ML estimates for real and hypothetical materials (not calculations).

compound & symmetry & system & method & remark & result \\
\hline
crystalline Ta$_3$OsC$_4$/a-Al$_2$O$_3$ gate stack, with 7 O/nm² at the interface & - & - & ML-r2SCAN & a learned potential made the glass; this method failed a lab check & effective work function 4.5 eV \\
Li$_{31}$Zn$_4$AsP$_{12}$ & Pna2$_1$ & (010) surface, from the bulk band edges & ML-r2SCAN & - & ionization potential 3.5 eV \\
Li3LaSi9Sn3Au6 & Pmm2 & - & ML-r2SCAN & - & resistivity at 300 K 34 μΩ cm \\
Si$_{1-x}$Ge$_x$ (x = 0.09375)/Si$_{0.25}$Ge$_{0.6875}$Sn$_{0.0625}$ heterojunction, strained to Si$_{0.25}$Ge$_{0.75}$ (001) & - & - & ML-HSE06 + spin-orbit coupling & this method failed a lab check & hole barrier from the first layer into the second -0.5 eV \\
Sc$_8$V$_7$WO$_{32}$ & P1 & (11-2) surface, from the bulk band edges & ML-HSE06 & - & ionization potential 6.5 eV \\
CuSe2 on InGaAs2(110) & - & - & ML-r2SCAN with HSE06 band edges & this method failed a lab check & electron barrier 0.0 eV \\
Cu(001)/Si$_3$N$_4$(10−10) (β-silicon nitride type) & - & - & ML-r2SCAN+rVV10 & this method failed a lab check & work of separation 2.1 J/m² \\
In$_x$Ga$_{1-x}$P (x = 0.4375)/GaAs$_{1-x}$Sb$_x$ (x = 0.25) heterojunction, strained to GaAs (110) & - & - & ML-HSE06 + spin-orbit coupling & this method failed a lab check & electron barrier from the first layer into the second -0.1 eV \\
Au & Fm-3m & isolated Bi solute atom & ML-r2SCAN & - & heat of solution from its element 0.7 eV \\
AgZnCo$_4$Se$_8$ & F-43m & neutral vacancy on the silver sublattice (V$_{\mathrm{Ag}}$), Ag-rich limit & ML-r2SCAN & - & defect formation energy 0.8 eV \\
SrTa$_2$Os$_2$ & I4/mmm & - & ML-r2SCAN & - & bulk modulus 143 GPa \\
full-Heusler LiRhGa$_2$ & - & (211) surface & ML-r2SCAN+rVV10 & - & surface energy 1.3 J/m² \\